According to ML-r2SCAN+rVV10, CaGa2Te4 (calcium gallium telluride) [I-42m] has a m_h* (DOS) of 1.56 m_e.
At the ML-r2SCAN+rVV10 level, As9F [P3] shows a m_h* (DOS) of 1.31 m_e.